Surrogate-model predictions for possibly hypothetical materials (not first-principles results).

compound, space group, method, me* [m_0]
RbAcClF3, "C2/m, #12", ML-r²SCAN, 0.5